Estimates, from a fitted model

For each compound: ML-estimated energy gap [eV]; ML-estimated shear modulus [GPa]; ML-estimated enthalpy of formation from the elements [eV/atom]; ML-estimated thermal conductivity [W/mK]; ML-estimated Debye temperature Θ_D [kelvins]
Cs2ReH9 5.1, 6.1, -0.24, 1.44, 160
MnI1.7Cl0.3 4.1, 9.3, -0.91, 1.15, 140
Sm2PbSe4 1.2, 30.9, -1.64, 0.88, 210
CsSrPS4 3.9, 11.1, -1.41, 0.90, 200
Cd0.3Cu2SnHg0.7S4 1.0, 24.0, -0.42, 1.62, 250
orthorhombic SrGeS3 [#62] 2.9, 19.7, -1.31, 1.23, 270
Ca2Si7O16 7.7, 64, -3.22, 2.99, 680
Na3SBr 3.5, 15.3, -1.47, 2.13, 290